| compound | symmetry | method | enthalpy of formation [eV atom⁻¹] |
|---|---|---|---|
| orthorhombic K$_2$HgZnH$_4$ (potassium mercury zinc hydride) | Pnnm, #58 | ML-r²SCANh | -0.21 |
| triclinic BaCu$_2$P$_2$Se$_6$ | P$\bar{1}$, #2 | ML-r²SCAN+rVV10 | -0.57 |